Estimates, from a fitted model

Columns: ML-estimated bulk modulus [GPa]; ML-estimated formation enthalpy [eV/atom]; ML-estimated volume per atom [Å³]; ML-estimated temperature of fusion [kelvin]
Re0.44Mo0.56B2 (No. 166) = 317 -0.45 9.0 2467
YbCu0.25Ge2Rh1.75 = 138 -0.80 16.9 1577
RbSnAs = 28.9 -0.45 33 930
CsP4IO6 (P6/mmm) = 19.3 -1.82 19.6 833
Fe2.48Co0.15Al0.18O4 = 196 -1.80 10.2 1718
Pb0.9In0.1MnSi2O6 = 90 -2.56 12.6 1377
LaB12Os4 = 272 -0.39 9.8 2411
Au2C10HgK3N13 = 13.1 0.23 18.8 463
Co3Lu6N2O17 = 145 -2.60 11.8 1639
K2P3 = 20.3 -0.52 29 908
TiRh4Sb12 = 101 -0.37 23 1209
Mg2MnIr5Mo2 (No. 127) = 237 -0.31 14.8 1911
KFeB4O6Br3 = 32.6 -2.09 17.2 893
CeGeO4 = 171 -2.84 12.7 1779
Ni0.8Fe0.2O = 186 -1.32 9.4 1975
VCo = 199 -0.18 12.2 1771
Sn2Ir0.99Pb0.01 = 132 -0.31 21 1478
Sr2CuS3 = 59 -1.70 23 1500
Tm2Si4HgC3N8 = 107 -0.99 13.9 1594
CoBiSeO = 73 -0.73 17.7 1168
NiSn3O6 = 132 -1.67 12.4 1462
BaSrPbCl2O9 = 44.5 -1.36 15.5 1007
KHgBr3 = 17.2 -1.17 33 570
GeMo2 = 236 -0.16 15.0 2094
NdCr4Ni3O12 = 203 -2.14 9.8 1884
Fe2Ge2PbO8 = 87 -1.72 13.0 1377
Au2CeSn2 = 82 -0.59 23 1294
K2Mo7O22 = 49.5 -2.01 14.0 998
Rb3Ho3Ge3Bi2Te12 = 22.8 -0.85 34 1086
Ba2YTe7Co3 = 39.5 -0.95 28 1306
Ba0.75Sr0.25H2 = 32.5 -0.61 17.4 1161
Na6O(SeO4)2 = 40.5 -1.63 13.8 1023